The ML-estimated Debye temperature characteristic of Ga3Rh4Si4 is 378 kelvins.
So the ML-estimated Debye characteristic temperature of SrAg2SnSe4 is 188 K.
# room-temperature ML-estimated Debye temperature for ZnSi2Pd3
value = '310 K'
The ML-estimated Debye temperature of RbTiCuO3 is roughly 266 kelvins.
NaMn12GaSi22 -> ML-estimated Debye temperature: 536 K
ML-estimated characteristic Debye temperature of Gd6Ni2Sn is 158 kelvin at RT.
Hf1.46Ni2Sb1.54 exhibits an ML-estimated Debye temperature of 296 K.
Among its properties, CrSn has an ML-estimated Debye temperature of 256 K.
In Ti3Si the ML-estimated Debye temperature is 458 kelvins at room temperature.
-- ML-estimated Debye temperature of Pt2Ag is 226 K
The ML-estimated Debye temperature of Zr1.9Nb0.1TlC is 367 kelvin (room temperature).
NiIr2Se4 is associated with an ML-estimated θ_D of 204 K.